* MoSi2N4 monolayer/IrO2(110): ML-r²SCAN+rVV10 with HSE06 band edges (remark: this method failed a lab check) electron barrier 1.63 eV
* α-In2Se3 monolayer (octahedral In down)/Ti3C2Cl2: ML-r²SCAN+rVV10 with HSE06 band edges (remark: this method failed a lab check) electron barrier -0.19 eV